Estimates, from a fitted model

# ML-estimated average volume per atom [Å³]; ML-estimated energy of formation [eV/at.]
Li₄SF₂ [P2₁/c, monoclinic]: 11.28, -2.43
TbBrO: 20.0, -3.27
SrZnGe₄O₁₀ [P4/ncc, tetragonal]: 13.32, -2.17
TbI2F: 30.3, -2.53
H₄I₆SCl₃F [C2/c, monoclinic]: 27.6, -0.32
Rb₃As₂N₃O₉F₆: 15.54, -1.36
Ni₃AsO₄: 10.38, -1.26
PbYCuTe₃: 29.0, -0.82